Predictions of a model fitted to DFT for real and hypothetical materials (not first-principles results).

When CeIr (Cmcm) is calculated with ML-r2SCAN meta-GGA, the bare conduction-electron plasma energy E_p is 3.53 eV.
When orthorhombic SnAuBaGe (Cmcm) is calculated with ML-r2SCAN+rVV10, the bare conduction-electron plasma energy E_p is 4.10 eV.
When monoclinic Y₄As₂TeSe (P2/m) is calculated with ML-r2SCAN+rVV10, the bare conduction-electron plasma energy E_p is 4.08 eV.
When orthorhombic Ga₃RhMgSc (Pmma) is calculated with ML-r2SCAN meta-GGA, the bare conduction-electron plasma energy E_p is 3.91 eV.